Properties predicted by machine learning for known or invented materials

Formula; Space group; Case; Theory; Remark; Result
Hf2O5SeZr; P2_1/c; -; ML-r2SCAN+rVV10; -; predicted band gap 2.02 eV
crystalline TiZr/a-HfSiO4, with 7 interfacial O atoms per nm²; -; -; ML-r²SCAN; a learned potential made the glass; unrelaxed work of separation 2.01 J/m²
amorphous germanium-tellurium-selenium (24 at.% Ge, 50 at.% Te and 26 at.% Se); -; -; ML-r2SCAN+rVV10; a learned potential made the glass; density 5.03 g/cm³
MnNb2Se4S2; Cc; -; ML-r2SCAN+rVV10; -; predicted band gap 0.00 eV
SrSnO3/BaZrO3 on KTaO3(001); -; -; an ML model of a dielectric-dependent hybrid with spin–orbit coupling; this method failed a lab check; hole barrier from the first layer into the second -0.37 eV
In0.6875Ga0.3125As/InAs0.875Sb0.125 on InP(001); -; -; ML-HSE06 with spin–orbit coupling; this method failed a lab check; electron barrier from the first layer into the second -0.05 eV
Ta2C(0001) grown on GaAs(111)A, coincidence cell 3; -; -; ML-r2SCAN+rVV10; this method failed a lab check; work of separation 3.12 J/m²
tetragonal GeO2(100) grown on Ag3PS4(010); -; -; ML-r2SCAN+rVV10; this method failed a lab check; work of separation 0.36 J/m²
B11Ba9Gd2; Pbca; -; ML-r²SCAN; -; shear modulus 12.9 GPa
Ta3Al2C(110) grown on YScO3(001), coincidence cell 2; -; -; ML-r2SCAN+rVV10; this method failed a lab check; work of separation 2.32 J/m²
Mo2S3Se; P3m1; Br_Se; ML-HSE; further charges may be stable; transition level above valence band (+1/0) 1.05 eV
CaS(100) grown on AlInAs2(001) [zincblende (100)]; -; -; ML-r2SCAN+rVV10; this method failed a lab check; work of separation 0.77 J/m²